Properties predicted by machine learning for possibly hypothetical materials:

Calculations on a native platinum interstitial (Ptᵢ) in PtScO₂ (#166) (at the chemical potential limit most favorable to the defect) with ML-r²SCAN with HSE06 band edges (remark: further charges may be stable) yield a ΔEf(q = 0) with the Fermi energy at the VBM of 3.6 eV.